Estimated by a model fitted to DFT

Formula  Method  Remark  W$_{sep}$ [J/m^2]
Fd-3m HfMo2(110) on I4/mcm Ba3SiO5(112)  ML-r²SCAN+rVV10  this method failed a lab check: work of separation  1.16
tetragonal WO$_{3}$(001) with a hexagonal CuS(0001) overlayer  ML-r²SCAN+rVV10  this method failed a lab check: work of separation  0.71
cubic YH$_{2}$(111) with a cubic ScPd$_{3}$(111) overlayer  ML-r²SCAN+rVV10  -  2.27
hexagonal Pt$_{2}$Ge(10$\bar{1}$0) with a cubic ZrC(100) overlayer  ML-r²SCAN+rVV10  -  2.82
hexagonal WC(10$\bar{1}$1) with a cubic Cu(100) overlayer  ML-r²SCAN+rVV10  -  3.51
Pnma CaTiO3(100) on Fm-3m Cs2ZrCl6(110)  ML-r²SCAN+rVV10  -  0.41
Pd(001)–In$_{2}$O$_{3}$(0001) (corundum structure) interface  ML-r²SCAN+rVV10  this method failed a lab check: a work of adhesion's change between two substrates  1.6
cubic KMgH$_{3}$(110) with a cubic MgTe$_{2}$(110) overlayer  ML-r²SCAN+rVV10  -  0.69